Machine-learning estimates, not calculations

[ML-r2SCAN+rVV10] zircon-type YVO₄(100)/hexagonal Sc₂O₂S(0001) stack: work of separation = 0.93 J/m²
[ML-r2SCAN+rVV10] hexagonal V₂AlC(0001)/orthorhombic PtSi(100) stack: work of separation = 4.39 J/m²
[ML-r2SCAN+rVV10] tetragonal PtS(101)/trigonal GeO₂(011̄1) stack: work of separation = 1.17 J/m²
[ML-r2SCAN+rVV10] SiC(111)B [F4̄3m]/trigonal SrMg₂N₂(0001) stack: work of separation = 2.75 J/m²